Learned estimates of DFT results (not simulated directly):

At the ML-DFT (r2SCAN) level, Bi3Pt/a-Al2O3 (remark: a learned potential made the glass) shows an ideal work of separation with unrelaxed surfaces of 0.17 J/m^2.

At the ML-DFT (r2SCAN) level, crystalline ZrScC2/a-HfO2 (remark: a learned potential made the glass) shows an ideal work of separation with unrelaxed surfaces of 3.76 J/m^2.

At the ML-DFT (r2SCAN) level, crystalline Nb3CoN4/a-Al2O3 (remark: a learned potential made the glass) shows an ideal work of separation with unrelaxed surfaces of 1.45 J/m^2.

According to ML-DFT (r2SCAN), Ti3Mo/a-HfSiO4 (remark: a learned potential made the glass) has an ideal work of separation with unrelaxed surfaces of 2.94 J/m^2.